At the ML-HSE06 level, TiSnBi2Se2S3 (space group C2) shows a predicted direct gap Eg,dir with spin-orbit coupling included of 0.8 eV. According to ML-HSE06, Zn2TeSe4 (space group Fdd2) has a predicted direct gap Eg,dir with spin-orbit coupling included of 1.7 eV. At the ML-r²SCAN level, the mercury zirconium bromide HgZrBr6 (space group Fm-3m, cubic) shows a predicted direct gap Eg,dir with spin-orbit coupling included of 2.1 eV. At the ML-r²SCAN+rVV10 level, the sodium thallium magnesium chloride NaTlMgCl6 (space group P-31c, trigonal) shows a predicted direct gap Eg,dir with spin-orbit coupling included of 2.9 eV. According to ML-HSE06, KBa2InTe3 (space group P3) has a predicted direct gap Eg,dir with spin-orbit coupling included of 2.0 eV. At the ML-HSE06 level, Sr(XeF2)5(AsF6)2 (space group Fmmm) shows a predicted direct gap Eg,dir with spin-orbit coupling included of 4.6 eV. At the ML-r²SCAN level, AsFMgRa (space group P4/nmm, tetragonal) shows a predicted direct gap Eg,dir with spin-orbit coupling included of 1.9 eV. According to ML-r²SCAN+rVV10, Ca3GeS2Se2 (space group R-3m, rhombohedral) has a predicted direct gap Eg,dir with spin-orbit coupling included of 2.1 eV. According to ML-GW (G₀W₀@r²SCAN), GaLaMgO4 (space group I-42d, tetragonal) has a predicted direct gap Eg,dir with spin-orbit coupling included of 6.0 eV. At the ML-GW (G₀W₀@r²SCAN) level, Sm2Pd2O5 (space group P42/m) (remark: 4f levels left out) shows a predicted direct gap Eg,dir with spin-orbit coupling included of 2.7 eV. According to ML-r²SCAN, the rubidium thallium platinum fluoride RbTlPtF6 (space group P312, trigonal) has a predicted direct gap Eg,dir with spin-orbit coupling included of 2.9 eV. At the ML-r²SCAN level, Fr3KO8Te2 (space group P-3m1, trigonal) shows a predicted direct gap Eg,dir with spin-orbit coupling included of 3.6 eV. At the ML-HSE06 level, CsK2Rb2SeTe3Tl3 (space group R3m, rhombohedral) shows a predicted direct gap Eg,dir with spin-orbit coupling included of 1.7 eV. At the ML-r²SCAN+rVV10 level, C7H13Cl3OTe (space group P-1, triclinic) shows a predicted direct gap Eg,dir with spin-orbit coupling included of 3.4 eV. At the ML-r²SCAN level, LiNbO6S (space group P-42_1m, tetragonal) shows a predicted direct gap Eg,dir with spin-orbit coupling included of 3.1 eV. At the ML-HSE06 level, PaMn10Te2Br5Cl18 (space group Pnma) shows a predicted direct gap Eg,dir with spin-orbit coupling included of 2.5 eV. According to ML-GW (G₀W₀@r²SCAN), the yttrium copper hafnium sulfide YCuHfS4 (space group Imma, orthorhombic) has a predicted direct gap Eg,dir with spin-orbit coupling included of 0.9 eV. According to ML-r²SCAN+rVV10, Li2PbI4 (space group Cmmm) has a predicted direct gap Eg,dir with spin-orbit coupling included of 2.4 eV. At the ML-HSE06 level, ScBi7Ti6O24 (space group P1) shows a predicted direct gap Eg,dir with spin-orbit coupling included of 3.7 eV. At the ML-r²SCAN level, Bi2ILaO4 (space group P4/mmm, tetragonal) shows a predicted direct gap Eg,dir with spin-orbit coupling included of 1.5 eV. At the ML-HSE06 level, the cesium copper tantalum selenide Cs2CuTaSe4 (space group Fddd, orthorhombic) shows a predicted direct gap Eg,dir with spin-orbit coupling included of 3.1 eV. At the ML-r²SCAN+rVV10 level, BiCeK2La2Rb2Te8 (space group P-1, triclinic) shows a predicted direct gap Eg,dir with spin-orbit coupling included of 0.9 eV. According to ML-r²SCAN+rVV10, the rubidium indium bromide Rb2In3Br5 (space group C2/m, monoclinic) has a predicted direct gap Eg,dir with spin-orbit coupling included of 2.2 eV. According to ML-r²SCAN, AtK2LaP6 (space group Fm-3m, cubic) has a predicted direct gap Eg,dir with spin-orbit coupling included of 1.3 eV.